Estimates for ideal, clean interfaces

1. Fd-3m SrPd2(100) on P4/mbm KAlF4(001): ML-predicted r2SCAN+rVV10 (remark: this method failed a lab check: work of separation) work of interfacial separation 0.78 J/m²
2. tetragonal BaCu2O2(001) deposited on orthorhombic Sr3Sn2O7(100): ML-predicted r2SCAN+rVV10 work of interfacial separation 1.79 J/m²
3. cubic LuPd(110) deposited on orthorhombic MgTi2O5(110): ML-predicted r2SCAN+rVV10 (remark: this method failed a lab check: work of separation) work of interfacial separation 1.67 J/m²
4. CuZn(110) in contact with Al-ended 312 MAX-structured Ti3AlC2(0001): ML-predicted r2SCAN+rVV10 (remark: this method has passed no lab check, and failed one on pairs that react) work of separation (WoS) 2.63 J/m²
5. Fm-3m NbC(100) on Pnma BiCuS2(001): ML-predicted r2SCAN+rVV10 (remark: this method failed a lab check: work of separation) work of interfacial separation 1.2 J/m²
6. cubic ScPd3(110) deposited on tetragonal NbTe4(110): ML-predicted r2SCAN+rVV10 work of interfacial separation 2.15 J/m²
7. tetragonal TaP(103) deposited on cubic LaSb(100): ML-predicted r2SCAN+rVV10 work of interfacial separation 1.24 J/m²
8. tetragonal Ta2B(001) deposited on hexagonal Co(0001): ML-predicted r2SCAN+rVV10 work of interfacial separation 5.12 J/m²
9. tetragonal IrO2(110) deposited on hexagonal Yb3Si5(10-11): ML-predicted r2SCAN+rVV10 work of interfacial separation 3.21 J/m²
10. cubic Dy2O3(110) deposited on cubic CuCl(110): ML-predicted r2SCAN+rVV10 work of interfacial separation 1.11 J/m²
11. tetragonal TiGa3(001) deposited on rhombohedral GeTe(11-20): ML-predicted r2SCAN+rVV10 (remark: this method failed a lab check: work of separation) work of interfacial separation 1.31 J/m²
12. tetragonal NbRu(101) deposited on monoclinic Pt6Si5(001): ML-predicted r2SCAN+rVV10 work of interfacial separation 4.16 J/m²
13. cubic Ni(110) deposited on tetragonal K2HgO2(001): ML-predicted r2SCAN+rVV10 (remark: this method failed a lab check: work of separation) work of interfacial separation 0.42 J/m²
14. cubic PbSe(110) deposited on orthorhombic SiSe2(010): ML-predicted r2SCAN+rVV10 work of interfacial separation 0.29 J/m²
15. orthorhombic ScGe(010) deposited on tetragonal Pt3Ge(101): ML-predicted r2SCAN+rVV10 work of interfacial separation 3 J/m²
16. cubic ScS(100) deposited on trigonal Tm2O2S(0001): ML-predicted r2SCAN+rVV10 (remark: this method failed a lab check: work of separation) work of interfacial separation 1.65 J/m²
17. tetragonal Ba2PbO4(001) deposited on orthorhombic TcP3(100): ML-predicted r2SCAN+rVV10 work of interfacial separation 0.54 J/m²
18. cubic Pd(100) deposited on hexagonal Nb2AlC(0001): ML-predicted r2SCAN+rVV10 work of interfacial separation 5.74 J/m²
19. Bi(0001) in contact with fluorite-structured ThO2(110): ML-predicted r2SCAN+rVV10 (remark: this method failed a lab check: a work of adhesion's change between two substrates) work of separation (WoS) 0.52 J/m²
20. Fm-3m Rh(110) on Cmcm TaB(001): ML-predicted r2SCAN+rVV10 work of interfacial separation 5.77 J/m²
21. P63/mmc RhTe(10-10) on Fm-3m K2Te(111): ML-predicted r2SCAN+rVV10 (remark: this method failed a lab check: work of separation) work of interfacial separation 0.26 J/m²
22. hexagonal Nb2GaC(0001) deposited on cubic ZnS(100): ML-predicted r2SCAN+rVV10 (remark: this method failed a lab check: work of separation) work of interfacial separation 2.82 J/m²
23. cubic Rh2P(110) deposited on orthorhombic V6Si5(011): ML-predicted r2SCAN+rVV10 work of interfacial separation 3.42 J/m²
24. hexagonal TaSi2(0001) deposited on cubic PrHg(111): ML-predicted r2SCAN+rVV10 work of interfacial separation 2.44 J/m²
25. Pm-3n Mo3Ge(100) on P63/mmc Re(0001): ML-predicted r2SCAN+rVV10 work of interfacial separation 4.61 J/m²
26. orthorhombic CaNb2O6(010) deposited on rhombohedral MgTiO3(01-12): ML-predicted r2SCAN+rVV10 work of interfacial separation 1.78 J/m²
27. cubic Bi2Ir2O7(111) deposited on rhombohedral RbNdO2(0001): ML-predicted r2SCAN+rVV10 (remark: this method failed a lab check: work of separation) work of interfacial separation 0.96 J/m²
28. trigonal Sb2Te(0001) deposited on cubic Ba3SnO(100): ML-predicted r2SCAN+rVV10 work of interfacial separation 1.24 J/m²
29. cubic ScNi2(111) deposited on tetragonal Cu2CdGeSe4(001): ML-predicted r2SCAN+rVV10 (remark: this method failed a lab check: work of separation) work of interfacial separation 2.63 J/m²
30. Pm-3m LuPd(110) on P63mc CdBr2(0001) [4H polytype]: ML-predicted r2SCAN+rVV10 (remark: this method failed a lab check: work of separation) work of interfacial separation 0.59 J/m²
31. cubic Th(111) deposited on cubic Li2Se(111): ML-predicted r2SCAN+rVV10 (remark: this method failed a lab check: work of separation) work of interfacial separation 0.55 J/m²
32. cubic Li2S(110) deposited on cubic K2O(111): ML-predicted r2SCAN+rVV10 work of interfacial separation 0.31 J/m²